Predictions of a model fitted to DFT for possibly hypothetical materials (not calculations):

When Ag12HgS6 in R-3 is calculated with ML-r²SCAN+rVV10, the formation energy per atom is -0.06 eV/atom.
We ran ML-r²SCAN with HSE06 band edges on the hydrogen interstitial (Hᵢ) in tetragonal PtS (remark: further charges may be stable) and found that its (0/+) charge transition level above the VBM is 1.61 eV.
When Hg6GeS8 in P-1 is calculated with ML-HSE06 with spin-orbit coupling, the predicted bandgap energy is 1.41 eV.
We ran ML-DD-RSH-CAM on iron incorporated on the aluminum sublattice (Fe_Al) in Al₄GeO₄ in No. 99 (remark: further charges may be stable) and found that its (0/+) charge transition level above the VBM is 0.15 eV.
We ran ML-r²SCAN+rVV10 on Ca₃MnSe₄ in No. 123 (remark: without LO-TO splitting) and found that its highest optical phonon frequency at Γ is 235 1/cm.
We ran ML-r²SCAN with HSE06 band edges on F vacancy in Ca6N3ClF2 in P1 (remark: further charges may be stable) and found that its (-/0) charge transition level above the VBM is 2.46 eV.
When Hf₆N₁₀ScTi in No. 8 is calculated with ML-r²SCAN, the predicted bandgap energy is 0.00 eV.
When the (110) Fe₃Ga₂Rh₄ surface in No. 59 is calculated with ML-r²SCAN, the vacuum work function is 4.61 eV.
When Ga on B's site in MgB4 in Pnma (in the growth that favours it most) is calculated with ML-r²SCAN with HSE06 band edges (remark: further charges may be stable), the ΔHf (EF = E_VBM + Eg/2) is 2.72 eV.
We ran ML-r²SCAN on the (201̄) O₆SnTaYb₂ surface in No. 12 and found that its E_surf is 0.75 J/m^2.
When the (11-28) surface of NaLiF2 in P63/mmc is calculated with ML-r²SCAN, the E_surf is 0.54 J/m^2.
We ran ML-r²SCAN+rVV10 with HSE06 band edges on Cr on Ti's site in Ba3TiS5 in I4/mcm (remark: further charges may be stable) and found that its (-/0) charge transition level above the VBM is 1.23 eV.